Learned estimates of DFT results (not simulated directly).

Calculations on Y3ScRh4 [P4/mmm] with ML-r2SCAN meta-GGA yield an interband ε2 (0.75 eV) of 45.5.
With ML-r2SCAN meta-GGA, we obtain for BaCaSnSe4 (barium calcium tin selenide) [P21/m] a r2SCAN gap without the coupling of 1.76 eV.